Learned estimates of DFT results for possibly hypothetical materials.

monoclinic Sr$_2$ZnTeO$_6$ (P2$_1$/c, monoclinic), evaluated at temperature T = 300 K
functional: ML-DFT-r2SCAN
isotopically pure lattice thermal conductivity: 2.36 W/(m·K)